formula & symmetry & theory & estimated VBM–CBM gap [eV] \\
\hline
BrCo₂H₁₈KN₂₄O₈ & P1̄ & ML-r2SCAN+rVV10 & 1.6 \\
Cu₂F₆KLi & I4/mmm & ML-r²SCAN & 1.1 \\
Ni2InGa3 & P3 & ML-r2SCAN+rVV10 & 0.0 \\
Sc₄V₃ & Cmme & ML-r²SCAN & 0.0 \\
Mn3CdSn2F6 & C2/m & ML-r²SCAN & 0.0 \\
Na₂O₈V₂Zr & P3̄ & ML-r²SCAN & 3.8 \\
C₇N₂Pt₂V₄Zr₈ & P6₃/mmc & ML-r²SCAN & 0.0 \\
CaIr₂Zn₄ & I4/mmm & ML-r²SCAN & 0.0 \\
AuCuGa₂S₄ & I4̄ & ML-r²SCAN & 0.8 \\
Rh₅S₆Ta & Cmmm & ML-r²SCAN & 0.0 \\
AgAl₃Ca & I4mm & ML-r²SCAN & 0.0 \\
BaSc2(Te3O8)(TeO3)2 & C2/c & ML-r²SCAN & 3.8 \\
Be3Mg2O6 & I4/mmm & ML-r2SCAN+U & 2.5 \\
Ga8Te3Se2S14 & Cc & ML-r2SCANh & 2.1 \\
AlHfPt₄ & P4/mmm & ML-r²SCAN & 0.0 \\
F₆HfRb₂ & C2/m & ML-r²SCAN & 7.7 \\